Machine-learning estimates, not calculations

{"formula": "cubic SrPd₂(111)/cubic Na₂Se(110)", "xc": "estimated r2SCAN+rVV10", "remark": "this method failed a lab check: work of separation", "work of separation [J/m²]": 0.87}
{"formula": "Fm-3m Au(110) on I4/mmm TiGa3(001)", "xc": "estimated r2SCAN+rVV10", "work of separation [J/m²]": 2.67}
{"formula": "hexagonal YbSi₂(101̄1)/orthorhombic PrScO₃(100)", "xc": "estimated r2SCAN+rVV10", "remark": "this method failed a lab check: work of separation", "work of separation [J/m²]": 1.44}
{"formula": "cubic V(110)/rhombohedral NiTiO₃(0001)", "xc": "estimated r2SCAN+rVV10", "remark": "this method failed a lab check: work of separation", "work of separation [J/m²]": 3.05}